ML-r²SCAN+rVV10 gives ZrC(001) covered by Ti(0001) (remark: this method failed a lab check) a work of separation of 3.49 J/m². ML-DFT-r2SCAN predicts that ordered In1.875Ga0.125O3 [#148] has a formation energy of -1.84 eV/atom.